Within ML-r²SCAN+rVV10, amorphous Ge49As19S23Se9 (remark: a learned potential made the glass) is found to have a mass per unit volume of 4.40 g cm⁻³.

amorphous Al48Si37Ca15 oxide was studied in ML-r²SCAN+rVV10 (remark: a learned potential made the glass), where its mass per unit volume equals 2.73 g cm⁻³.

Within ML-r²SCAN+rVV10, glassy SiAlPOx (Si:Al:P = 56:25:19) (remark: a learned potential made the glass) is found to have a mass per unit volume of 2.33 g cm⁻³.

amorphous Ge6Se42Te52 was studied in ML-r²SCAN+rVV10 (remark: a learned potential made the glass), where its mass per unit volume equals 5.14 g cm⁻³.

glassy Si-Hf-Ta-Zr-O-N (cation ratio Si:Hf:Ta:Zr = 55:19:18:8, N/(N+O) = 0.48) was studied in ML-r²SCAN+rVV10 (remark: a learned potential made the glass), where its mass per unit volume equals 5.67 g cm⁻³.

glassy SiAlSrOx (Si:Al:Sr = 46:41:13) was studied in ML-r²SCAN+rVV10 (remark: a learned potential made the glass), where its mass per unit volume equals 2.82 g cm⁻³.

amorphous Sb26Te61Se13 was studied in ML-r²SCAN+rVV10 (remark: a learned potential made the glass), where its mass per unit volume equals 5.75 g cm⁻³.

amorphous Se75Al15Sr10 oxynitride with 50% N was studied in ML-r²SCAN+rVV10 (remark: a learned potential made the glass), where its mass per unit volume equals 4.06 g cm⁻³.

melt-quenched amorphous Ti–Sn–P (82 at.% Ti, 7 at.% Sn and 11 at.% P) was studied in ML-r2SCAN (remark: a learned potential made the glass), where its mass per unit volume equals 4.84 g cm⁻³.

glassy SiCaBOx (Si:Ca:B = 38:38:24) was studied in ML-r²SCAN+rVV10 (remark: a learned potential made the glass), where its mass per unit volume equals 2.63 g cm⁻³.

glassy NbTiSiOx (Nb:Ti:Si = 70:17:13) was studied in ML-r²SCAN+rVV10 (remark: a learned potential made the glass), where its mass per unit volume equals 3.92 g cm⁻³.

Within ML-r²SCAN+rVV10, glassy LaCaZrSrOx (La:Ca:Zr:Sr = 52:23:22:3) (remark: a learned potential made the glass) is found to have a mass per unit volume of 5.39 g cm⁻³.